formula; space group; functional; bulk resistivity at room temperature [micro-ohm cm]
tetragonal SnGaCoLa2; No. 123; ML-r2SCAN; 64